A fitted model's guesses for materials that may not exist.

With ML-r2SCAN+rVV10, we obtain for PaBa2Cs3S6 (Pna21) (for T = 300 K) an isotopically pure lattice thermal conductivity of 0.85 W/(m K). With ML-r²SCAN, we obtain for GaNbO3 (R3) (at 300 K) an isotopically pure lattice thermal conductivity of 3.3 W/(m K). With ML-r²SCAN, we obtain for CrAgS4 (P2/m) (for T = 300 K) an isotopically pure lattice thermal conductivity of 13.0 W/(m K). Calculations on Ni3Rb2Se4 (Fmmm) (for T = 300 K) with ML-r2SCAN+rVV10 yield an isotopically pure lattice thermal conductivity of 2.14 W/(m K).